## Lu6Si4O17 (space group P2/c)
ML-DFT-r2SCAN results
hole mass: 7.6 mₑ

## Cr(110) on Pb-ended PbTiO3(100) (tetragonal perovskite structure)
ML-r2SCAN+rVV10 with HSE06 band edges results
n-SBH: 0.63 eV

## Sr2IrN (space group I-42d)
ML-r2SCAN+rVV10 results
plasma energy: 3.90 eV

## Ti16AlPO36 (space group P-1)
ML-r2SCAN+U results
bulk modulus K: 204 GPa

## La5In3O (space group I4/mcm)
ML-r2SCAN+rVV10 results
elastic shear modulus: 26.0 GPa

## PdPb2/cadmium sulfide (0001) interface
ML-DFT-r2SCAN results
interfacial energy γ: 0.35 J m⁻²

## Zr2CPo (space group R3m)
ML-DFT-r2SCAN results
bulk modulus K: 130 GPa

## Pb0.5Sr0.5TiO3/Ba0.5Ca0.5Hf0.5Ti0.5O3 heterojunction on a (001) PbTiO3 substrate
an ML model of a dielectric-dependent hybrid + spin-orbit coupling results
remark: this method failed a lab check
band offset VBM(Sr0.5Pb0.5TiO3) − VBM(Ba0.5Ca0.5Hf0.5Ti0.5O3): 1.32 eV